## C10H14O3 (P21)
ML-r2SCAN+rVV10 results
formation energy: -0.3 eV/atom